Estimates for ideal, clean interfaces

Formula, Functional, Remark, Separation work [J/m²]
P6/mmm AlB2(0001) on R3m GeTe(11-20), surrogate r²SCAN+rVV10, this method failed a lab check: work of separation, 0.91
Fm-3m Cs2PtCl6(100)/Fm-3m BaSe(100) interface, surrogate r²SCAN+rVV10, -, 0.18
Pm-3m YPd3(100) on F-43m YNiSb(100), surrogate r²SCAN+rVV10, this method failed a lab check: work of separation, 2.84
I4/mcm Hf2Ge(112)/R-3m Sr2NI(10-14) interface, surrogate r²SCAN+rVV10, this method failed a lab check: work of separation, 1.59